Approximate values from a learned model for possibly hypothetical materials:

We ran ML-r²SCAN on Sc4PTe3 (Cmmm, no. 65) and found that its B_0 is 72 GPa.
We ran ML-r²SCAN on MgTiSiO5 (Cc, no. 9) and found that its B_0 is 139 GPa.
When HfPdPt (P-3m1, no. 164) is calculated with ML-r²SCAN, the B_0 is 184 GPa.
When MoCr4Ga (F-43m) is calculated with ML-r²SCAN, the B_0 is 242 GPa.
When Cu15B12Mo15Ru16 (Fm-3m, no. 225) is calculated with ML-r²SCAN, the B_0 is 269 GPa.
We ran ML-r²SCAN on Ba3MgSb2O9 (I-42d, no. 122) and found that its B_0 is 117 GPa.
We ran ML-r2SCAN+rVV10 on PbSn(AsO4)2 (C2/c, no. 15) and found that its B_0 is 70 GPa.
When ZrTi3Mo4 (Im-3m, no. 229) is calculated with ML-GGA-PBEsol, the B_0 is 180 GPa.
We ran ML-r²SCAN on Hf3Ir2Si3 (Cmcm, no. 63) and found that its B_0 is 200 GPa.
When LaYCu2O4 (P-3m1, no. 164) is calculated with ML-r²SCAN, the B_0 is 113 GPa.
We ran ML-r²SCAN on Ni15AgS24 (P3m1, no. 156) and found that its B_0 is 81 GPa.
We ran ML-r2SCAN+U on Y11W12SiO48 (P1, no. 1) and found that its B_0 is 153 GPa.
We ran ML-r²SCAN on MnFeGa2 (I4/mmm, no. 139) and found that its B_0 is 118 GPa.
When NpV2PoO8 (Imm2, no. 44) is calculated with ML-r²SCAN, the B_0 is 128 GPa.
We ran ML-r²SCAN on MgTi (Pmmn, no. 59) and found that its B_0 is 65 GPa.
We ran ML-r²SCAN on Sr3WC (Imma, no. 74) and found that its B_0 is 31.1 GPa.
We ran ML-r²SCAN on Zr6NbW (Cmmm, no. 65) and found that its B_0 is 111 GPa.
When Fr3Rb6V3Te4O24 (P3, no. 143) is calculated with ML-r²SCAN, the B_0 is 31.7 GPa.
We ran ML-r²SCAN on Sc3InRh (Pm-3m, no. 221) and found that its B_0 is 88 GPa.
When Ba4Ga2O (P21/m, no. 11) is calculated with ML-r2SCAN+rVV10, the B_0 is 19.9 GPa.
We ran ML-r²SCAN on VNiRhGa (P1, no. 1) and found that its B_0 is 204 GPa.
When Ca6Ga3Co2Cu5Rh3 (Imm2) is calculated with ML-r²SCAN, the B_0 is 78 GPa.
We ran ML-r2SCAN+D4 on ErPO4 (P-1) and found that its B_0 is 121 GPa.
When C7H19Cl2IrOP2 (Pc, no. 7) is calculated with ML-r2SCAN+U, the B_0 is 9.5 GPa.